Surrogate-model predictions for known or invented materials

ML-r²SCAN run on Sc2Ni3Ti9 [C2/c] finished: transport spin polarization Pt = 3 %
ML-r2SCAN+rVV10 run on Al2Rb4Se5 [Pna21, orthorhombic] finished: n-type DOS effective mass = 0.30 mₑ